Surrogate-model predictions for known or invented materials.

When Nb₄Cu₆Sn₅Ru₅Pb (Pmm2) is calculated with ML-DFT (LDA), the G is 65 GPa. We ran ML-DFT (r2SCAN) on LaCdSi₂ (lanthanum cadmium silicide) (I4₁/amd) and found that its G is 46.5 GPa. We ran ML-r2SCAN+rVV10 on MnAu₂Sn₃ intermetallic (R3̄c) and found that its G is 28.2 GPa. When Sc₆C₃S₂ (C2/m) is calculated with ML-DFT (r2SCAN), the G is 83 GPa. We ran ML-DFT (r2SCAN) on LiV₆Zn₇ intermetallic (R3̄) and found that its G is 55 GPa. When Li₂Ga₂Se₃S (P2₁) is calculated with ML-r2SCAN+rVV10, the G is 19.6 GPa. When Mg₂IrAu intermetallic (I4/mmm) is calculated with ML-DFT (r2SCAN), the G is 57 GPa. We ran ML-r2SCAN+U on ordered In₀.₅Ga₀.₅F₃ (P3̄1c) and found that its G is 36.3 GPa.